crystal & space group & method & logarithmic volume derivative of the magnetic moment \\
\hline
Y2IrAuC & P4/mmm & ML-r²SCAN & 2.64 \\
GaCoPt6 & Cmcm & ML-r²SCAN & 0.50 \\
Mo3Al9Ga & P-1 & ML-r²SCAN & 3.05 \\